Estimated by a model fitted to DFT

ML-HSE gives Mg on Si's site next to interstitial Na in 4H-SiC (P63mc) (remark: shallow levels aren't counted) a (1+/0) donor level above the valence band of 0.28 eV.
ML-predicted HSE predicts that a pair made of Nb on the Hf site and La on the Hf site in polar orthorhombic hafnia (Pca21) (remark: shallow levels aren't counted) has an acceptor ionization energy (0/1−) of 4 eV.